Estimates, from a fitted model

Columns: ML-estimated lattice constant c [Å]; ML-estimated highest zone-centre phonon frequency [cm-1]
tetragonal Ni$_2$CdY$_2$ (space group P4/mbm) | 3.837, 210
tetragonal Nd$_{0.46}$Gd$_{0.54}$VO$_4$ (space group I4$_1$/amd) | 6.35, 890
Pr12PbNi7 (space group I4/mcm) | 9.88, 180
tetragonal FeNaSeO (space group P4/nmm) | 9.93, 570
hexagonal InSi$_4$Pd$_3$ (space group P6$_3$mc) | 8.16, 380
hexagonal InH$_3$Ti$_3$O$_6$ (space group P6$_3$) | 8.88, 1700
DyGe2Au2 (space group I4/mmm) | 10.78, 240
hexagonal AlTaSi (space group P6/mmm) | 5.95, 470
FeB2Os5Pt2 (space group P4/mbm) | 3.704, 510
tetragonal SmGa$_2$Rh$_2$ (space group P4/nmm) | 9.28, 260
trigonal ZnNi$_{10}$As$_3$ (space group P-3m1) | 5.23, 310
rhombohedral Cd$_2$Li$_2$BaGe$_2$ (space group R-3m) | 19.85, 310
Si3Sb2O9 (space group P63/m) | 8.88, 1100